Estimated by a model fitted to DFT

| Formula | Space group | Case | Theory | Result |
|---|---|---|---|---|
| m-zirconium dioxide | - | pair made of carbon on the zirconium site and chlorine at an interstitial site | ML-estimated HSE06 hybrid DFT | E_b (isolated defects minus complex) for neutral defects 1.6 eV |
| gallium(III) phosphide (GaP) | - | pair made of interstitial gallium and lithium at an interstitial site | ML-estimated HSE06 hybrid DFT | E_b (isolated defects minus complex) for (Ga_i-Li_i)^{••••} formed from Ga_i^{•••} + Li_i^{•} -1.02 eV |
| zinc-blende boron nitride | - | pair made of fluorine at an interstitial site and sodium at an interstitial site | ML-predicted HSE06 hybrid DFT | E_b (isolated defects minus complex) for (F_i-Na_i)^{×} formed from F_i′ + Na_i^{•} 1.43 eV |
| MgO | Fm-3m | vacancy of Mg next to interstitial Cl | ML-estimated HSE06 hybrid DFT | E_b (isolated defects minus complex) for (Va_Mg-Cl_i)′ formed from Va_Mg′′ + Cl_i^{•} 2.67 eV |